3C-Ag(110)/cubic TaC(100)
functional: ML-r2SCAN+rVV10
remark: this method failed a lab check
work of separation (WoS): 1.6 J/m2

hexagonal BeO(10-10)/tetragonal BaCu2O2(001)
functional: ML-r2SCAN+rVV10
remark: this method failed a lab check
work of separation (WoS): 1.2 J/m2

rhombohedral NiCl2(0001)/tetragonal TeO2(100)
functional: ML-r2SCAN+rVV10
remark: this method failed a lab check
work of separation (WoS): 0.2 J/m2

CsCl-type TbMg(110)/tetragonal InGaSb2(100) [zincblende (110)]
functional: ML-r2SCAN+rVV10
remark: this method failed a lab check
work of separation (WoS): 1.8 J/m2

hexagonal SrAg5(11-21)/rhombohedral double perovskite Ba2BiSbO6(0001)
functional: ML-r2SCAN+rVV10
remark: this method failed a lab check
work of separation (WoS): 1.1 J/m2

cubic K2Pt(110)/rhombohedral RbPrSe2(10-14), lattice match 2
functional: ML-r2SCAN+rVV10
remark: this method failed a lab check
work of separation (WoS): 0.5 J/m2

tetragonal Cu2WS4(001)/hexagonal MoTe2(0001)
functional: ML-r2SCAN+rVV10
remark: this method failed a lab check
work of separation (WoS): 0.3 J/m2

cubic Mo3Si(111)/trigonal MgBr2(0001)
functional: ML-r2SCAN+rVV10
remark: this method failed a lab check
work of separation (WoS): 0.5 J/m2

tetragonal TlAlF4(001)/cubic In2O3(100)
functional: ML-r2SCAN+rVV10
remark: this method failed a lab check
work of separation (WoS): 0.9 J/m2

tetragonal ZnF2(110)/rhombohedral BaNiF6(11-20)
functional: ML-r2SCAN+rVV10
remark: this method failed a lab check
work of separation (WoS): 0.6 J/m2

monoclinic As2S3(010)/wurtzite-derived Mg2PN3(100)
functional: ML-r2SCAN+rVV10
remark: this method failed a lab check
work of separation (WoS): 0.5 J/m2

rhombohedral NaHoS2(0001)/tetragonal AgGaSe2(101)
functional: ML-r2SCAN+rVV10
remark: this method failed a lab check
work of separation (WoS): 0.4 J/m2

B1 LiF(100)/cubic Ta3Al2C(100)
functional: ML-r2SCAN+rVV10
remark: this method failed a lab check
work of separation (WoS): 0.9 J/m2

hexagonal Hf2S(0001)/SiO2(001) [I-42d]
functional: ML-r2SCAN+rVV10
remark: this method failed a lab check
work of separation (WoS): 3.0 J/m2

cubic CdF2(110)/cubic ZrO2(111)
functional: ML-r2SCAN+rVV10
remark: this method failed a lab check
work of separation (WoS): 1.3 J/m2

cubic KMgF3(100)/orthorhombic CaTiO3(010)
functional: ML-r2SCAN+rVV10
remark: this method failed a lab check
work of separation (WoS): 2.0 J/m2